About these data: all values are estimated by a machine-learned model of the named method and are neither calculated nor measured. Some random noise has been added.

If you need the neutral binding energy (referenced to the two isolated neutral defects, positive if pairing is favoured) for a defect pair in silicon with Li on the Si sublattice next to a single Co interstitial, ML-estimated HSE06 gives 2.4 eV.
According to ML-estimated r2SCAN, the segregation energy (energy change on moving the dopant from inside the semiconductor to its most stable interface site) for one Co atom in an interstitial position sitting between the Ta5Sb4 film and the Ge(111) surface (remark: an idealized interface) equals -2.4 eV.
At the ML-estimated HSE06 level, the neutral binding energy (referenced to the two isolated neutral defects, positive if pairing is favoured) for an adsorbed Fe atom in the first coordination shell of a single N atom replacing S in monolayer MoS2 is 2.5 eV.
In ML-estimated HSE06, the pair stabilization energy (energy saved by combining two neutral defects into a neutral complex) associated with substitutional Ti on the Si site directly beside the Ta_i defect in Si is 2.1 eV.
The entry for Mg on the Si sublattice at the plane of contact between Zr6FeAl2 and Si(001) (remark: an idealized interface) records the ML-estimated r2SCAN interfacial segregation energy as about -3.12 eV.
For Ir(001)/Nb2C(01-11) (anti-CdI2 structure) with 9.6 C atoms per square nanometre between film and substrate (remark: not checked against measurements), the relaxed work of separation expected from ML-estimated r2SCAN is 3.7 J/m².
For reference, the ML-estimated HSE06 pairing energy (isolated neutral defects minus neutral pair, positive if bound) for La occupying one Ga site in the first coordination shell of a single Ru interstitial in zinc-blende GaP is 1.0 eV.
Density functional theory with ML-estimated r2SCAN puts the energy of segregation (dopant at the optimal interface site minus dopant in the semiconductor) for Se substituting for Si at the buried interface of Sc3Si5 (AlB2 type with ordered vacancies)-covered SiGe(110) (remark: an idealized interface) at -3.34 eV.
In this work, the pair stabilization energy (energy saved by combining two neutral defects into a neutral complex) for Cd substituting for B in the first coordination shell of a single Pt interstitial in bulk hexagonal BN at the ML-estimated HSE06 level is about 5.24 eV.
With ML-estimated HSE06, the neutral-pair binding energy (positive when the pair is more stable than its separate neutral parts) for Pt on the Si sublattice with an interstitial Li atom as its nearest neighbour in SiGe, ordered as zinc blende (the real alloy is random) is 1.35 eV.
For reference, the ML-estimated r2SCAN+rVV10 relaxed work of separation (impurity left on the energetically preferred surface) for Bi(0001) on MoSi2(101) (molybdenum disilicide structure) with C at a coverage of 0.83 ML between them (remark: this method has passed no lab check, and failed one on pairs that react) is 0.7 J/m2.
The ML-estimated HSE06 value of the full dissociation energy (cost of separating the cluster into a vacancy and individual dopants, all neutral) for a vacant site bordered by two C and two Zn in substitutional positions in Ge (Fd-3m) is 1.7 eV.
[ML-estimated r2SCAN] The interface segregation energy (lowest-energy interface site minus semiconductor bulk site) for Te on the Ge sublattice at the interface of Nb5Si3 (relaxed from COD 1528784) on Ge(111) (remark: an idealized interface) is -2.96 eV.
Within the ML-estimated r2SCAN approximation, the interfacial segregation energy (energy at the preferred interface site, taking the semiconductor interior as zero) for the Cu_i defect at the boundary between Si3Ge(001) and a film of amorphous Ga2O3 (remark: an idealized interface; a learned potential made the glass) takes the value -1.1 eV.
The ML-estimated HSE06 association energy (energy released on pairing, with all species neutral) for Zr on the Si sublattice with interstitial C as its nearest neighbour in Si (Fd-3m) is 2.0 eV.
With ML-estimated HSE06, the pairwise binding energy for the nearest-neighbour configuration of a single Ga atom replacing Si and Fe on the Ge sublattice in SiGe (remark: all defects neutral) is 0.1 eV.
For the binding energy (separated minus paired, all defects neutral) of a single Zr atom replacing Si as a nearest neighbour of Ta at an interstitial site in 4H-SiC, ML-estimated HSE06 yields 0.7 eV.
